Approximate values: calculated results with some random noise added.

The approximate HSE06 (Ansatz, unrelaxed) value of the segregation energy with respect to a bulk site for sample 14 of the contact of amorphous Ti0.50Si0.50 on silicon with Si replaced by As at plane 4, site 4 (4 Si neighbours) is about -0.2 eV.
The approximate r2SCAN with hybrid band edges result for the hole barrier height of 1L MoS2 with an a-Ti2Y2O7 overlayer (remark: a learned potential made the glass; this method failed its lab check) is about 0.7 eV.
What does approximate r2SCAN meta-GGA give for the bulk-to-interface segregation energy ΔE_seg (In0.5Ga0.5As bulk reference) of substitutional Se on the As or P site at the In0.5Ga0.5As/InP(001) heterointerface (0.72×10¹⁴ cm⁻²)? 0.06 eV.
The table lists the approximate r2SCAN meta-GGA segregation energy at the most favourable site for Sn in Al at 600 K as about -0.58 eV.
For strontium incorporated on the hafnium sublattice neighboring zirconium incorporated on the hafnium sublattice in monoclinic hafnia (P21/c, no. 14), the (−/2−) level relative to the valence band maximum at the approximate r2SCAN meta-GGA level of theory is about 0.37 eV.
The approximate r2SCAN meta-GGA number for the migration energy (E_m) parallel to [0 0 1] of iron interstitial migration in rutile germania (charge state +2) (remark: At the highest saddle the closed shell isn't the lowest electronic state; If the spin changes on the way, to 4 unpaired electrons, the barrier in r2SCAN could be as low as 0.62 eV; If the spin changes on the way, to 2 unpaired electrons, the barrier in r2SCAN in the smaller cell could be as low as 1.18 eV) is about 2.4 eV.
The entry for PbBi2Te4/HfS3 bilayer records the approximate r2SCAN+rVV10 with HSE06 band edges electron barrier from HfS3 into PbBi2Te4 as about -0.40 eV.
At the approximate HSE06 (VASP, unrelaxed, k points: 2, spin orbit: False) level, the electron barrier height shift for the Sb-doped a-Ti0.50Si0.50/Si contact (sample 4, dopant on Si site 1 in the film, coordination 1 Ti + 3 Si) is about 0.0 eV.
Evaluating the complex binding energy ((Al(Ga)-Li(Ga))²⁻ formed from Al(Ga)⁰ + Li(Ga)²⁻, isolated defects minus complex) for Al on Ga's site next to Li on Ga's site in β-Ga2O3 (C2/m) with approximate r2SCAN meta-GGA gives -0.4 eV.
With exchange and correlation described by approximate r2SCAN+rVV10 with HSE06 band edges, the Schottky barrier height for holes for NdCd(100) on a HfSiO4(101) substrate (remark: this method failed a lab check: a barrier's change between two metals on one substrate; 4f levels left out) is 5.96 eV.
For Nb on Zr's site next to a vacancy of Zr in monoclinic ZrO2 (P21/c), the lowest energy found at a separation of 4.56 Å relative to the nearest-neighbor pair (charge state -3) at the approximate r2SCAN meta-GGA level of theory is 0.9 eV.
The approximate HSE06 hybrid DFT functional places the (−/2−) level relative to the valence band maximum for the indium–vacancy pair in c-silicon at about 1.21 eV.
Modelling β-Al0.5Ga1.5O3/β-Al1.25Ga0.75O3 on β-Al0.25Ga1.75O3(−201) (remark: this method failed a lab check: barrier for holes) with approximate dielectric-dependent hybrid + spin-orbit coupling, one finds that the hole barrier from β-Al0.5Ga1.5O3 into β-Al1.25Ga0.75O3 is about 0.1 eV.
In approximate r2SCAN (Ansatz, on a learned potential's structure, mesh ang: 32), the GB segregation energy E_seg per defect associated with a Σ3(111) grain boundary in Cu with its roomy atom taken out and S for its tight atom, in a 3-fold cell is about -0.46 eV.
According to approximate HSE06 (VASP, unrelaxed), the segregation energy with respect to a bulk site for Ga replacing Si in atomic plane 2 of the interface between amorphous Ti0.50Si0.50 and Si (site 6, coordinated to 2 Ti and 4 Si, wide sample 3) equals about -1.0 eV.
With approximate HSE06 hybrid DFT, the (+/0) level relative to the valence band maximum for O on N's site next to Ti on Al's site in wurtzite AlN (P63mc) is 4.00 eV.
